KZn2(BO3)Cl2 (R32) / ML-r2SCAN / bulk modulus 36.9 GPa
Pt-doped W at 900 K / ML-r2SCAN / free energy of segregation to grain boundaries -1.70 eV
Nb0.7Si0.3O1.43N0.61 on top of Si3Ge / ML-r2SCAN with hybrid band edges (remark: a learned potential made the glass; this method failed a lab check) / electron barrier 0.28 eV
GeO2 (C222_1), (110) facet, from the bulk band edges / ML-r2SCAN / ionization potential 9.50 eV
Sr6Ag2S (P2_1/c) / ML-HSE06 / predicted band gap 0.00 eV
Hf-doped Pt at 900 K / ML-r2SCAN / free energy of segregation to grain boundaries -0.02 eV
C3H9ClN2O2 (P2_1), (102) facet, from the bulk band edges / ML-r2SCAN / ionization potential 6.73 eV
Nd3Pd2Zn9 (Immm) / ML-r2SCAN, quasi-harmonic to first order / mean linear thermal expansion at 300 K by r2SCAN 16.9 10⁻⁶/K
a-Al76Hf17Se7 / ML-r2SCAN+rVV10 (remark: a learned potential made the glass) / Young's modulus 100 GPa
Cu3Ge7 (C2/m) / ML-r2SCAN / plasma frequency 5.82 eV
PrRh3N (Pm-3m) / ML-r2SCAN / plasma frequency 4.25 eV
Ni(001) on B-ended MgB2(0001) (aluminium diboride structure) / ML-r2SCAN+rVV10 (remark: this method failed a lab check) / work of separation 5.63 J/m²